Rough figures, taken from calculations and perturbed at random

{"formula": "monoclinic HfO2", "case": "substitutional In on the Hf sublattice paired with a Mg_Hf substitution", "xc": "approximate HSE06", "location of ε(-1/-3) above the valence band edge [eV]": 1.62}